| Crystal | Space group | Theory | G-modulus [GPa] |
|---|---|---|---|
| Pd2Al3B | P63/mmc | ML-r2SCAN | 61 |